Machine-learning estimates for possibly hypothetical materials

With ML-r2SCAN meta-GGA, we obtain for the (0001) surface of YZrONS (space group P-3m1) (from the bulk band edges) an ionization potential of 6.3 eV.
Calculations on an intermetallic LaY4Mg5(110) slab (space group P4/mmm, tetragonal) with ML-RPBE yield an adsorption energy of CO by RPBE of -2.0 eV.
With ML-r2SCAN with HSE06's shift, we obtain for amorphous W0.56Al0.44O2.34 (remark: a learned potential made the glass; this method failed a lab check) a predicted Tauc gap of 4.3 eV.
Calculations on intermetallic La3Ta3ZnAu2 (space group P6_3/mmc, hexagonal) with ML-r2SCAN meta-GGA (remark: without LO-TO splitting) yield a highest zone-center phonon frequency of 181 cm⁻¹.
Calculations on the barium cadmium antimonide BaCd2Sb2 (space group P-3m1, trigonal) with ML-r2SCAN+rVV10 (remark: without LO-TO splitting) yield a highest zone-center phonon frequency of 140 cm⁻¹.
Calculations on a SiTe2(013) slab (space group Fdd2, orthorhombic) with ML-r2SCAN+rVV10 yield an ionization potential of 5.3 eV.
With ML-r2SCAN meta-GGA, we obtain for the sodium copper thorium telluride NaCuThTe3 (space group Cmcm, orthorhombic) a hole mass of 0.9 m_e.
With ML-r2SCAN+rVV10 with HSE06 band edges, we obtain for a cobalt (0001)/calcite-structured magnesium carbonate (10−14) stack an electron barrier of 2.7 eV.
With ML-r2SCAN meta-GGA, we obtain for Ti5Ir4Ga (space group P2/c) a plasma frequency of 2.9 eV.
With ML-r2SCAN meta-GGA, we obtain for the copper silver niobium telluride CuAg2NbTe4 (space group P-42c, tetragonal) a mean lattice thermal conductivity with one isotope of each element at 300 K by the Boltzmann equation in r2SCAN of 2.7 W/(m K).
Calculations on a dilute Ni impurity in Sn (space group I4/mmm, tetragonal) with ML-r2SCAN meta-GGA yield a heat of solution from its element of 0.6 eV.
With ML-r2SCAN meta-GGA, we obtain for the rubidium potassium copper oxide Rb4KCuO3 (space group Immm, orthorhombic) a bulk modulus of 26 GPa.
With ML-r2SCAN meta-GGA, we obtain for the (010) surface of Sr3Ir2O7 (space group P2/c) an adsorption energy of O by r2SCAN of 2.1 eV.
With ML-r2SCAN meta-GGA, we obtain for a dilute Sc impurity in fcc Al a heat of solution from its element of -1.2 eV.
Calculations on the (100) face of molybdenum antimonide Mo5Sb4 (space group I4/m, tetragonal) with ML-r2SCAN meta-GGA yield a work function of 4.5 eV.
With ML-r2SCAN meta-GGA, we obtain for BaSrCaWN4 (space group P2_1, monoclinic) a mean electron effective mass of 1.1 electron masses.
Calculations on Ga0.125In0.875P/GaSb0.5As0.5, (001) orientation, at the in-plane lattice constant of Si with ML-HSE06 + SOC (remark: this method failed a lab check) yield a hole barrier from the first layer into the second of -1.0 eV.
Calculations on MgAl4HfN6 (space group Cm) with ML-r2SCAN meta-GGA (remark: without LO-TO splitting) yield a highest zone-center phonon frequency of 781 cm⁻¹.
Calculations on the orthorhombic Ba2ZnBi2 (010)/cubic barium stannate (100) interface with ML-r2SCAN+rVV10 with HSE06 band edges yield a valence offset (film less substrate) of 3.5 eV.
Calculations on CaCO3 (space group Pnma, orthorhombic) with ML-r2SCAN meta-GGA yield an electronic permittivity by r2SCAN of 2.7.
With ML-HSE06 hybrid DFT, we obtain for a Sr3BeSb2O9(001) slab (space group P1, triclinic) (from the bulk band edges) an ionization potential of 6.0 eV.
With ML-r2SCAN+rVV10, we obtain for the magnesium mercury selenide MgHg2Se3 (space group Cmc2_1, orthorhombic) (remark: without LO-TO splitting) a highest zone-center phonon frequency of 289 cm⁻¹.
With ML-r2SCAN meta-GGA, we obtain for a Cu2ZnGeS4(001) slab (space group I-42m, tetragonal) an ionization potential of 4.9 eV.
With an ML model of a dielectric-dependent hybrid + SOC, we obtain for Sr0.5Pb0.5Hf0.5Ti0.5O3/Ba0.5Pb0.5Zr0.5Sn0.5O3, (001) orientation, at the in-plane lattice constant of BaZrO3 (remark: this method failed a lab check) a hole barrier from the first layer into the second of 0.5 eV.
Calculations on SrCo5NiAg5Se12 (space group F-43m, cubic) with ML-r2SCAN meta-GGA yield a predicted band gap of 0.0 eV.
With ML-r2SCAN+rVV10 with HSE06 band edges, we obtain for Pm-3m YMg(111) on F-43m ScPdSb(100) (remark: this method failed a lab check) an electron barrier of 0.4 eV.
Calculations on Sr5Bi3O (space group I4/mcm) with ML-HSE06 hybrid DFT yield a predicted band gap of 0.0 eV.
With ML-r2SCAN meta-GGA, we obtain for the (21-30) face of iron oxide Fe2O3 (space group P6_3/mmc, hexagonal) a surface energy of 1.1 J/m².
Calculations on RbAlSiS4 (space group P2_1/m, monoclinic) with ML-r2SCAN+rVV10 yield a hole mass of 1.5 m_e.
Calculations on a-SiO2/(Pm,Mg)Ox/a-HfO2 (Pm:Mg = 75:25 in the interlayer) with ML-r2SCAN meta-GGA (remark: a learned potential made the glass; this method failed a lab check; the HfO2 is largely crystalline) yield a threshold shift of -0.52 V.
With ML-r2SCAN meta-GGA, we obtain for Ag3GeP (space group Cmcm, orthorhombic) a predicted band gap of 0.0 eV.
With ML-r2SCAN with HSE06 band edges, we obtain for aluminum in contact with diamond (110) (remark: this method failed a lab check) an electron barrier of 4.4 eV.